Crystal	Space group	Theory	Result
Nd2CuGe2O8	Cm	ML-r2SCANh	electronic permittivity 3.5
C37H28O4	I-4	ML-HSE	electronic permittivity 2.8
Ga3CrTe6	C2/m	ML-HSE	electronic permittivity 10
NaC5AsO	C2/m	ML-HSE	electronic permittivity 4.8
AgIn5S8	C2	ML-HSE	electronic permittivity 5.6
SrHf(BO3)2	R-3	ML-HSE	electronic permittivity 3.0
AgSc5S8	C2/m	ML-r²SCAN	electronic permittivity by r2SCAN 7.3
RbNa9Ag2F21	P-1	ML-r2SCANh	electronic permittivity 2.4